ML-r2SCAN with HSE06 band edges gives N-terminated diamond(110) contacted by Hf$_{2}$Si (remark: this method failed a lab check) an E$_{c}$ − E$_{F}$ at the interface of 2.76 eV. ML-r2SCAN with HSE06 band edges gives YSb on AlN(000-1) (remark: this method failed a lab check) an E$_{c}$ − E$_{F}$ at the interface of 2.40 eV. ML-r2SCAN with HSE06 band edges gives AlGaN$_{2}$(000$\bar{1}$) contacted by V$_{3}$B$_{2}$ (remark: this method failed a lab check) an E$_{c}$ − E$_{F}$ at the interface of 1.60 eV. ML-r2SCAN with HSE06 band edges gives GaN(000$\bar{1}$) contacted by ScAs (remark: this method failed a lab check) an E$_{c}$ − E$_{F}$ at the interface of 0.48 eV. ML-r2SCAN with HSE06 band edges predicts that CdZnTe$_{2}$(001) contacted by V$_{3}$Ir (remark: this method failed a lab check) has an E$_{c}$ − E$_{F}$ at the interface of 0.93 eV. ML-r2SCAN with HSE06 band edges predicts that α-Ga$_{2}$O$_{3}$(0001) contacted by MgEr (remark: this method failed a lab check; 4f levels left out) has an E$_{c}$ − E$_{F}$ at the interface of -0.12 eV. ML-r2SCAN with HSE06 band edges gives Si(100) contacted by ErGa$_{3}$, with Sb segregation (remark: this method failed a lab check; 4f levels left out) an E$_{c}$ − E$_{F}$ at the interface of 0.16 eV. ML-r2SCAN with HSE06 band edges predicts that 4H-SiC(000$\bar{1}$) contacted by Zr$_{2}$Cu (remark: this method failed a lab check) has an E$_{c}$ − E$_{F}$ at the interface of 1.30 eV.